Approximate values: calculated results with some random noise added.

In the approximate HSE06 + SOC description of the Si0.09375Ge0.90625–Si heterointerface, coherently strained to (110)-oriented Si0.46875Ge0.53125, the ΔEv (Si0.09375Ge0.90625 relative to Si) is about 0.9 eV.
For In0.8125Ga0.1875P/In0.3125Al0.6875As on GaAs0.5Sb0.5(001), approximate HSE06 + SOC gives the ΔEv (In0.8125Ga0.1875P relative to In0.3125Al0.6875As) as about -0.08 eV.
Turning to the Hg0.1875Mg0.8125Se0.1875Te0.8125–CdTe heterointerface, coherently strained to (001)-oriented CdTe, the approximate HSE06 + SOC ΔEv (Hg0.1875Mg0.8125Se0.1875Te0.8125 relative to CdTe) amounts to about -0.4 eV.
Note on the In0.8125Ga0.1875As–In0.3125Al0.25Ga0.4375As heterointerface, coherently strained to (001)-oriented InP: ΔEv (In0.8125Ga0.1875As relative to In0.3125Al0.25Ga0.4375As) with approximate HSE06 + SOC is 0.37 eV.
For the ΔEv (In0.6875Ga0.3125P relative to InP) of the In0.6875Ga0.3125P–InP heterointerface, coherently strained to (001)-oriented InP, approximate HSE06 + SOC yields 0.08 eV.
The approximate HSE06 + SOC ΔEv (In0.125Al0.875As relative to In0.0625Ga0.9375As) for the In0.125Al0.875As–In0.0625Ga0.9375As heterointerface, coherently strained to (110)-oriented In0.125Al0.875As is -0.23 eV.
The entry for the AlAs–In0.0625Al0.9375As0.5P0.5 heterointerface, coherently strained to (001)-oriented GaAs records the approximate HSE06 + SOC ΔEv (AlAs relative to In0.0625Al0.9375As0.5P0.5) as 0.1 eV.
Method: approximate HSE06 + SOC; property: ΔEv (InP relative to Hg0.375Zn0.625Se); structure: InP/Hg0.375Zn0.625Se on InP(110); value: about 0.18 eV.
